Crystal	Space group	Functional	Room-temperature resistivity [μΩ·cm]
SmCoP2	P-1	ML-PBEsol + spin-orbit coupling	65
orthorhombic Sc5CoBi2	Pbam	ML-r2SCAN meta-GGA	131
triclinic Ca2GaSnPt2	P-1	ML-r2SCAN meta-GGA	31.7
Rh5Ir3	P4/mmm	ML-r2SCAN meta-GGA	7.3
tetragonal CeAgO2	P4/mmm	ML-GGA-PBEsol	22.0
trigonal Rb2Ba6Pd	P-3m1	ML-r2SCAN meta-GGA	42.4
monoclinic Th2RhCu	P2_1/m	ML-r2SCAN meta-GGA	28.1
trigonal Mn2CH2	P-3m1	ML-r2SCAN meta-GGA	25.1
tetragonal Ca3Sm2ScRh3	I4/mcm	ML-r2SCAN meta-GGA	56
BaMnCoP2	I-4m2	ML-PBEsol + spin-orbit coupling	51
tetragonal CaCoPt5Sb	P4/mmm	ML-r2SCAN meta-GGA	22.1
orthorhombic YRhGa	Pnma	ML-r2SCAN meta-GGA	48
Hf6ZrScGe6	R3m	ML-GGA-PBEsol	54
tetragonal La2Ge3TePdRh2	I-4m2	ML-GGA-PBEsol	42.2
tetragonal Ti2Si	I4/mcm	ML-PBEsol + spin-orbit coupling	26.3
tetragonal HoNi2B2C	I4/mmm	ML-r2SCAN meta-GGA	26.9
Ca10Yb3Mg2P3Pt3	Pm	ML-PBEsol + spin-orbit coupling	74
B5CN4	Pm-3m	ML-PBEsol + spin-orbit coupling	10.1
Ta3NbC2N2	P3m1	ML-r2SCAN meta-GGA	29.9
monoclinic Mn4NbVN6	P2_1/m	ML-r2SCAN meta-GGA	84
hexagonal TiC	P6_3/mmc	ML-r2SCAN meta-GGA	20.2
cubic NaLaGe7Bi7	P2_13	ML-r2SCAN meta-GGA	127
monoclinic Sr3La6NbCu6Ni2	C2/m	ML-GGA-PBEsol	118
orthorhombic K4Mg15Au5	Pmma	ML-GGA-PBEsol	21.8